# Approximate values from a learned model for real and hypothetical materials

Ca (space group Im-3m), isolated Ir impurity by ML-r²SCAN -> solution enthalpy referenced to the pure solute element -0.16 eV
Ga (space group R-3m), isolated Al impurity by ML-r2SCAN+rVV10 -> solution enthalpy referenced to the pure solute element 0.35 eV